InScS3 (space group P61), at 300 K by ML-DFT-r2SCAN → phonon thermal conductivity of the isotopically pure crystal 2.45 W/m·K
BeTe(110) covered by Ti₃SiC₂ by ML-r²SCAN with HSE06 band edges (remark: this method failed a lab check) → n-type Schottky barrier height 1.52 eV
SiGe channel with a Zr₀.₆Al₀.₄O₁.₈ dielectric by ML-r²SCAN with hybrid band edges (remark: a learned potential made the glass; this method failed a lab check) → conduction band offset (barrier for electrons) 1.78 eV
CaCdZn₂Te₄ (space group I4̄2m), calcium monovacancy by ML-DD-RSH-CAM (remark: further charges may be stable) → (0/−) CTL above the VBM 0.90 eV